ML estimates (not first-principles results)

Crystal & Symmetry & Method & Result \\
\hline
Mn5O3 & P2 & ML-r²SCAN & density 5.58 g/cm³ \\
PtPdMn & P4/mmm & ML-r²SCAN & width of hyperbolic range 0.000 eV \\